A fitted model's guesses for known or invented materials (not simulated directly):

With ML-HSE06 + spin-orbit coupling, we obtain for the In0.375Al0.0625Ga0.5625P/AlxGa1−xP (x = 0.3125) interface, (001) orientation, at the in-plane lattice constant of GaAs (remark: this method failed a lab check) a VBO (first layer relative to the second layer) of 0.00 eV.